Estimated by a model fitted to DFT

estimated r2SCAN+rVV10 predicts that the orthorhombic Ca₂Si(100)/rhombohedral SrCN₂(11-20) interface has an ideal work of separation of 0.81 J/m^2.